According to an ML model of a dielectric-dependent hybrid with spin–orbit coupling, the interface of Ba0.5Pb0.5Ti0.5Ge0.5O3 with LaSc0.75Lu0.25O3 grown on BaSnO3(001) (remark: this method failed a lab check) has a valence band step from the second layer to the first layer of 0.39 eV.
According to an ML model of a dielectric-dependent hybrid with spin–orbit coupling, the interface of β-(In0.25Ga0.75)2O3 with β-(Al0.75In0.25)2O3 grown on β-Ga2O3(−201) (remark: this method failed a lab check) has a valence band step from the second layer to the first layer of 0.39 eV.
At the ML model of a dielectric-dependent hybrid with spin–orbit coupling level, the interface of PbHf0.75Sn0.25O3 with AgTaO3 grown on Y0.5Bi0.5Sc0.5Lu0.5O3(001) (remark: this method failed a lab check) shows a valence band step from the second layer to the first layer of 0.11 eV.
At the ML model of a dielectric-dependent hybrid with spin–orbit coupling level, the interface of β-Al0.75In0.5Ga0.75O3 with β-Ga2O3 grown on β-Al0.75In0.25GaO3(001) (remark: this method failed a lab check) shows a valence band step from the second layer to the first layer of 0.11 eV.
At the ML model of a dielectric-dependent hybrid with spin–orbit coupling level, the interface of LaScO3 with PbSn0.5Ti0.5O3 grown on SrTiO3(001) (remark: this method failed a lab check) shows a valence band step from the second layer to the first layer of -0.81 eV.
According to an ML model of a dielectric-dependent hybrid with spin–orbit coupling, the interface of KNb0.75Sb0.25O3 with Ba0.5Pb0.5SnO3 grown on Ba0.5Ca0.5Zr0.75Ti0.25O3(001) (remark: this method failed a lab check) has a valence band step from the second layer to the first layer of -0.07 eV.
At the ML model of a dielectric-dependent hybrid with spin–orbit coupling level, K0.5Na0.5NbO3/AgTa0.25Nb0.75O3 on SrTiO3(001) (remark: this method failed a lab check) shows a valence band step from the second layer to the first layer of -0.81 eV.
According to an ML model of a dielectric-dependent hybrid with spin–orbit coupling, the interface of NaNbO3 with PbZrO3 grown on LaAl0.25Sc0.75O3(001) (remark: this method failed a lab check) has a valence band step from the second layer to the first layer of -0.76 eV.